Approximate values from a learned model for real and hypothetical materials (not simulated directly).

According to ML-r2SCAN0, CaNaBO3 (C2/c) has a static dielectric constant of 8.
According to ML-r2SCAN, with HSE06's ε∞, MnFeOSe (Pnma) has a static dielectric constant of 11.
At the ML-r2SCAN meta-GGA level, ordered Sr0.8Ca0.2O (Pc) shows a static dielectric constant of 17.
According to ML-r2SCAN and r2SCAN+rVV10, YMo5ReSe8 (yttrium molybdenum rhenium selenide) (Pmc2_1) has a static dielectric constant of 21.